Properties predicted by machine learning for real and hypothetical materials.

* KLi$_{2}$SbS$_{4}$ (space group I$\bar{4}$2m), sulfur diffusing interstitially, path: the easiest: ML-r2SCAN+rVV10 on a learned potential's paths diffusion energy barrier 0.7 eV
* a-Ta$_{31}$S$_{23}$Ag$_{25}$Te$_{21}$: ML-DFT-r2SCAN (remark: a learned potential made the glass) static dielectric constant ε$_{0}$ 21
* Zr6AsPRh2 (space group Cmcm): ML-DFT-r2SCAN intraband plasma frequency 2.7 eV
* Pnma LaYO$_{3}$ (100)/Fm$\bar{3}$m Mg$_{2}$Sn (110): ML-r2SCAN+rVV10 with HSE06 band edges E$_{v}$(LaYO$_{3}$) - E$_{v}$(Mg$_{2}$Sn) -4.1 eV